Machine-learning estimates for known or invented materials.

formula, space group, case, theory, remark, result
monolayer MoSSe (S side down) supported on ZrSiSe, -, -, ML-r2SCAN+rVV10, -, work of separation without relaxation 0.30 J/m^2
elemental ruthenium, P63/mmc, dilute Cu dopant, ML-r2SCAN, -, heat of solution ΔH_sol from the pure element 0.90 eV
In2O10Rb2Sr3Y2, C2221, V_{O}, ML-DD-RSH-CAM, further charges may be stable, (0/+) CTL above the VBM 4.05 eV
amorphous ZnSbPSe (atomic ratio Zn:Sb:P:Se = 11:21:28:40), -, -, ML-r2SCAN+rVV10, a learned potential made the glass, tensile modulus 27.6 GPa
AlTeY2, R-3m, (0001) surface plane, ML-r2SCAN, -, E_vac − EF 4.38 eV
two-layer Mg2Tl2S5 slab, -, -, ML-r2SCAN+rVV10, this method failed a lab check, ideal work of separation 0.324 J/m^2
Ag2CdS2Se2Si, C2, "In_{Cd}, in the growth regime where the defect forms most readily", ML-r2SCAN with HSE06 band edges, further charges may be stable, defect formation energy at mid-gap 0.42 eV
Bi2Cs2Li2Sr, R-3m, (0001) surface plane, ML-r2SCAN+rVV10, -, ionization energy 1.69 eV
Cu2PuBr8, C2/m, "Cu migration by the interstitial mechanism, charge: 1, path: the easiest", ML-r2SCAN+U+rVV10 on a learned potential's paths, -, activation energy for migration 0.55 eV
amorphous As23Sb17Si13Te36Se11, -, -, ML-HSE06, a learned potential made the glass, estimated gap without tail states 1.59 eV
"amorphous Si–Y–P–O (23.3 at.% Si, 5 at.% Y, 5 at.% P and 66.7 at.% O)", -, -, ML-r2SCAN+rVV10, a learned potential made the glass, ρ 2.69 g/cm³
SZn2, P43212, "neutral V_{S}, μ_S at the S-rich limit", ML-r2SCAN, -, E_form 2.88 eV
dibarium silicide, Fm-3m, -, ML-r2SCAN, -, εs 27.9
two-layer TaNi2Te3 slab, -, -, ML-r2SCAN+rVV10, this method failed a lab check, ideal work of separation 0.354 J/m^2
O6SSc2, P321, -, ML-r2SCAN, -, electron band mass 1.92 m_e
Ca2RhPt3, R-3m, -, ML-r2SCAN, -, plasma frequency 4.06 eV
CsMg4YAs4, Cc, -, ML-r2SCAN, -, estimated Eg 1.46 eV
N2Y3, P-3m1, (0001) surface plane, ML-r2SCAN, -, r²SCAN adsorption energy of N -2.37 eV
yttrium ferroborate, P3121, -, ML-r2SCAN, -, electronic part of the relative permittivity (εel) 4.34
AcAl3MgO7, Cmm2, -, "ML-r2SCAN, quasi-harmonic to first order", -, mean linear thermal expansion coefficient at 300 K from r2SCAN 5.0 10⁻⁶/K
"Fm-3m Tl2PtCl6 (110) with a P63mc ZnO (11-20) overlayer, fit 3", -, -, ML-r2SCAN+rVV10 with HSE06 band edges, -, valence band offset (ZnO relative to Tl2PtCl6) 0.81 eV
LaNi5Sn2, Immm, (0 1 0) surface plane, ML-r2SCAN, -, E_vac − EF 3.94 eV
monolayer arsenene on TiTe2, -, -, ML-r2SCAN+rVV10, -, work of separation without relaxation 0.25 J/m^2
Ca3Ag2Zn2, C2/m, -, ML-r2SCAN, -, B0 40.9 GPa
Hg4SSeTe2, I-42m, -, ML-r2SCAN+rVV10, -, formation energy from the elements -0.16 eV atom⁻¹
As7Ba2Zn, P4mm, -, ML-r2SCAN+rVV10, -, formation energy from the elements -0.61 eV atom⁻¹
I41/amd YSi2(001) on P212121 Ag2GeO3(010), -, -, ML-r2SCAN+rVV10 with HSE06 band edges, this method failed a lab check, ΦBn -0.10 eV
Rb3S8UY3, P3, -, ML-HSE06, -, estimated Eg 2.55 eV
F-43m GaAs(110) on I-42d CaGeN2(001), -, -, ML-r2SCAN+rVV10 with HSE06 band edges, -, valence band offset (GaAs relative to CaGeN2) 1.24 eV
tricalcium tellurate, Pbam, -, ML-r2SCAN, -, "directionally averaged lattice thermal conductivity κl at 300 K for a monoisotopic composition (Peierls–Boltzmann equation, r2SCAN) 4.7 W/m-K"
AsCoInTe, P3m1, -, ML-r2SCAN, -, modulus of elasticity in shear 20.7 GPa
Al4As3P, P-43m, -, ML-r2SCAN, -, direction-averaged coefficient of linear thermal expansion (CLTE) at 300 K 4.1 10⁻⁶/K